Machine-learning estimates, not calculations

estimated HSE06 run on wurtzite GaN, Re substituting for Ga next to substitutional S on the N sublattice finished: binding energy at E_F = the conduction band's bottom = 0.99 eV
ML-predicted HSE06 run on alpha-Al2O3 in R-3c, Sr_Al substitution paired with W on the Al site finished: energy released by the reaction Sr_Al(-1) + W_Al(+3) → Sr_Al–W_Al(+2) = 1.58 eV
ML-HSE06 run on Hf0.5Zr0.5O2 in hafnia's polar orthorhombic form, with Hf and Zr in alternate (001) planes, Na substituting for Hf immediately neighbouring a single Y atom replacing Zr finished: binding energy for E_F pinned at the conduction band's bottom = -0.38 eV
ML-predicted HSE06 run on diamond, F_C-Lu_C complex finished: pair binding energy (F_C(0) + Lu_C(-1) → F_C–Lu_C(-1)) = 5.38 eV
ML-HSE06 run on zinc-blende InP, Be at an In site paired with a C_i interstitial finished: energy gain upon Be_In(-1) + C_i(0) → Be_In–C_i(-1) = 0.83 eV
surrogate HSE06 run on silicon, C_i interstitial next to a Cr_i interstitial finished: neutral binding energy = 2.21 eV
surrogate HSE06 run on anatase TiO2, S occupying one O site adjacent to a single Si atom replacing Ti finished: binding energy (positive if they attract) (S_O(0) + Si_Ti(0) → S_O–Si_Ti(0)) = 0.46 eV
ML-predicted HSE06 run on HfO2 in Pca21, Sc on Hf's site next to Ta on Hf's site finished: energy lowering upon pairing, Sc_Hf(0) + Ta_Hf(+1) → Sc_Hf–Ta_Hf(+1) = 0.1 eV
ML-estimated HSE06 run on InGaZnO4 in P2/m, Ta_Zn-W_Ga pair, an ordered alloy finished: binding energy (Fermi level at the valence band's top) = -2.08 eV
ML-estimated HSE06 run on rock-salt MgO, Ga on O's site next to In on Mg's site finished: reaction energy gain for Ga_O(+5) + In_Mg(+1) → Ga_O–In_Mg(+6) = -1.91 eV
estimated HSE06 run on hafnon, HfSiO4, 1NN complex of a single Si interstitial with Nb at a site normally held by Si finished: complex binding energy, Nb_Si(0) + Si_i(0) → Nb_Si–Si_i(0) = 1.8 eV
surrogate HSE06 run on cubic BAs, 1NN complex of Na occupying one B site with a single Si atom replacing B finished: charge-neutral pair binding energy = 1.73 eV